Output of a DFT surrogate for materials that may not exist

ML-r2SCAN+rVV10 with HSE06 band edges run on film of F-43m NiMnSb (111) on Pnma CsPbBr3 (010) (remark: this method failed a lab check) finished: n-type barrier height = 0.6 eV
ML-HSE run on PbMgP2O7 (space group P-1, no. 2), substitutional lithium on the magnesium site (LiMg) (remark: further charges may be stable) finished: transition level ε(0/−1) measured from the VBM = 0.6 eV
ML-r2SCAN+U run on sodium lead manganese oxide (NaPbMnO4) (space group Imma, no. 74) finished: effective mass (holes) = 2.6 m_0
ML-HSE06, on the structure from r2SCAN+rVV10 run on CuH8C7SO4 (space group P-1, no. 2) finished: ε_∞ = 3.0
ML-HSE06 + SOC run on SiGe (Ge fraction 0.65625)–AlAsSb (Sb fraction 0.75) heterointerface, pseudomorphic on GaAs(001) (remark: this method failed a lab check) finished: conduction band offset of AlAs0.25Sb0.75 with respect to Si0.34375Ge0.65625 = -0.1 eV
ML-HSE run on calcium zinc oxide (Ca2Zn3O5) (space group Immm, no. 71) finished: ε_∞ = 4.0
ML-r2SCAN+rVV10 with HSE06 band edges run on film of P-3m1 Co2AlSi2 (01-11) on F-43m ScAuSn (110) (remark: this method failed a lab check) finished: n-type barrier height = 0.2 eV
ML-r²SCAN run on film of Ti2Cu3 on Si (100), with Ge segregated at the interface finished: interfacial energy γ = -0.2 J m⁻²
an ML model of a dielectric-dependent hybrid + SOC run on β-Al1.25In0.5Ga0.25O3–β-(Al0.25Ga0.75)2O3 heterointerface, pseudomorphic on β-AlGaO3(010) (remark: this method failed a lab check) finished: conduction band offset of β-Al0.5Ga1.5O3 with respect to β-Al1.25In0.5Ga0.25O3 = 0.2 eV
ML-r²SCAN run on Fe5Sn2B (space group I4/mcm), (101) surface finished: γ_surf = 0.9 J m⁻²
an ML model of a learned potential run on glassy Y0.52Si0.48O0.89N0.57 finished: specific mass = 4.2 g/cm3
ML-HSE run on Sr5Si2N6 (space group C2/m) finished: predicted VBM–CBM gap = 2.7 eV
ML-r²SCAN run on Mn5Al3In2Si3 (space group C2/c) finished: enthalpy of formation = -0.1 eV atom⁻¹
ML-r2SCAN+rVV10 run on bilayer TeS (remark: this method failed a lab check) finished: separation work = 0.33 J m⁻²
ML-r²SCAN run on Sc4RuPd2P (space group R-3m) finished: enthalpy of formation = -1.0 eV atom⁻¹
ML-r2SCAN+rVV10 run on amorphous Nb83Mo17 oxide (remark: a learned potential made the glass) finished: gravimetric density = 4.2 g/cm3
ML-r²SCAN run on La3Cu3BiPO12(103) surface (space group P4mm, no. 99) finished: γ_surf = 0.9 J m⁻²
ML-r²SCAN run on C10H8N2O8 (space group P21/c) (remark: without LO-TO splitting) finished: top zone-centre optical mode = 3446 cm-1
ML-r²SCAN run on solid solution of lanthanum in silver at a temperature of 550 K finished: GB segregation free energy = -0.9 eV
ML-r2SCAN+rVV10 run on VB2S4(0001) surface (space group P-6, no. 174) finished: γ_surf = 0.2 J m⁻²
ML-r²SCAN run on Sc2P3N7 (space group P-421m, no. 113) finished: predicted VBM–CBM gap = 3.0 eV
ML-r²SCAN run on NaSi2N3 (space group P61), (10-10) surface finished: ionization potential = 4.3 eV
ML-HSE run on yttrium scandium selenide (YSc3Se6) (space group R3, no. 146) finished: predicted VBM–CBM gap = 2.1 eV
ML-r2SCAN+rVV10 run on Cs4OF2 (space group Cmmm) finished: rigidity modulus = 7 GPa
ML-r2SCAN+rVV10 with HSE06 band edges run on Cu2CdGeTeSe3 (space group Cm, no. 8), substitutional lithium on the cadmium site (LiCd) (remark: further charges may be stable) finished: transition level ε(0/−1) measured from the VBM = 0.0 eV
ML-r2SCAN+rVV10 run on Ba2PdGeO6 (space group Fm-3m, no. 225), neutral oxygen vacancy (VO), at the O-rich extreme finished: ΔE_f = 1.0 eV
ML-r²SCAN run on TiMn3 intermetallic (space group Fm-3m, no. 225) finished: mean linear CTE at 300 K = 14 ×10⁻⁶ K⁻¹
ML-r²SCAN run on glassy H62Mn38 (mass density 1.720 g cm⁻³) (remark: a learned potential made the glass) finished: static dielectric constant = 11
ML-r²SCAN run on sodium rhodium zirconium oxide (NaRhZrO4) (space group Imma, no. 74), (110) surface plane finished: ionization potential = 4.2 eV
ML-HSE run on tantalum platinum sulfide (Ta2PtS6) (space group Cc, no. 9) finished: predicted VBM–CBM gap = 0.5 eV
ML-r2SCAN+rVV10 run on Rb3AgGeBr6(101) surface (space group P-1, no. 2), from the bulk band edges finished: ionization potential = 5.5 eV
ML-r²SCAN run on CoRh6Zn (space group C2/m), (11-1) surface finished: γ_surf = 2.3 J m⁻²